Estimates, from a fitted model

Pb0.17Sn0.83Te's room-temperature ML-estimated ε_∞ is 48.6.
Slide 4: SbP (antimony phosphide) at a glance
ML-estimated high-frequency dielectric constant: 21.5
We note that CsYbV8Sn2S18 has an ML-estimated high-frequency permittivity of 15.